Estimates for ideal, clean interfaces

surrogate r2SCAN+rVV10 run on Sn(110) with a NdGa2(0001) overlayer finished: work of separation (WoS) = 2.09 J/m^2
surrogate r2SCAN+rVV10 run on IrSb3(110) with a RbTmS2(10-11) overlayer finished: work of separation (WoS) = 1 J/m^2
surrogate r2SCAN+rVV10 run on Li2CO3(001) (zabuyelite type) covered by Li(110) (remark: this method failed a lab check: a work of adhesion's change between two substrates) finished: interfacial cleavage energy = 0.59 J/m^2
surrogate r2SCAN+rVV10 run on Ti6O(0001) with a ThIr5(10-10) overlayer finished: work of separation (WoS) = 5.97 J/m^2
surrogate r2SCAN+rVV10 run on ZrS2(0001) with a Xe(100) overlayer finished: work of separation (WoS) = 0.14 J/m^2
surrogate r2SCAN+rVV10 run on OsSi(100) with a LiTl(110) overlayer (remark: this method failed a lab check: work of separation) finished: work of separation (WoS) = 2.38 J/m^2
surrogate r2SCAN+rVV10 run on Pbcn V2C(010) on P42/mnm MoO2(101) finished: work of separation (WoS) = 4.31 J/m^2
surrogate r2SCAN+rVV10 run on Pm-3m Ti3AlN(100) on Pm-3m FeNi3(111) finished: work of separation (WoS) = 4.16 J/m^2